Machine-learning estimates for materials that may not exist (not first-principles results):

When Ni23Se4Si6 (C222) is calculated with ML-r2SCAN+rVV10, the E_form is -0.40 eV atom⁻¹. When Au2BaRa7Te2 (P3m1) is calculated with ML-r2SCAN+rVV10, the compression modulus is 13.9 GPa. We ran ML-HSE06 + SOC on the junction between InGaP (In fraction 0.75) and InPSb (Sb fraction 0.1875), pseudomorphic on GaAs(001) (remark: this method failed a lab check) and found that its barrier height for holes going from In0.75Ga0.25P to InP0.8125Sb0.1875 is -0.64 eV. We ran ML-DFT-r2SCAN on Ba2CaI2O2 (I4/mmm) and found that its clamped-ion dielectric permittivity ε(∞) is 3.89. We ran ML-r2SCAN+U on the (102) surface of BaLaFeMoO6 (Amm2) (from the bulk band edges) and found that its ionization energy is 3.90 eV. When Au4MgPd3 (C222) is calculated with ML-DFT-PBEsol, the shear modulus μ is 45.9 GPa. We ran ML-r2SCAN+rVV10 on a magnesium oxide (100)/Y3TaO7(010) junction (remark: this method failed a lab check) and found that its ideal work of separation (W_sep) is 0.88 J/m^2. We ran ML-DFT-r2SCAN on Fe and Zn on each other's sites in Fe2Ag3Zn (P4/mmm) (charge: 0) and found that its formation energy of a close antisite pair is 0.06 eV.